Crystal; Symmetry; Case; Functional; Remark; Result
YSb3Se6; P21/m; (201) surface; ML-r²SCAN; -; surface energy 0.2 J/m²
V₃TaN₄; Pm3̄m; -; ML-GGA-PBEsol; -; formation energy -1.1 eV per atom
NH₄Cr(NH₃)O(PO₄); P2₁; -; ML-HSE; -; electronic permittivity 2.7
Pt₂H₂BBrF₃N; P1̄; -; ML-r²SCAN+rVV10; -; electron effective mass 0.9 electron masses
K₂Cr₂O₇; P1̄; -; ML-r²SCAN; -; bulk modulus 22 GPa
Au (001)/BaO (001) interface; -; -; ML-r²SCAN+rVV10; this method failed a lab check; work of separation 0.9 J/m²
Sr₃ZnSe₄; Pmmm; -; ML-HSE; -; estimated band gap 1.9 eV
SnAs₂Te₄; R3̄m; -; ML-HSE06 + spin-orbit coupling; -; electron effective mass 0.15 electron masses
RhIrTaO₆; P4₂nm; -; ML-HSE; -; estimated band gap 1.3 eV
NbCr₇Cu₇Au; P3̄m1; -; ML-r²SCAN, quasi-harmonic to first order; -; mean linear thermal expansion at 300 K by r2SCAN 13 10⁻⁶/K
Y₂RhGa₃; P6₃/mmc; -; ML-r²SCAN; -; bulk modulus 103 GPa
Fe₅Ir₃(001) slab; Amm2; -; ML-r²SCAN; -; work function 4.7 eV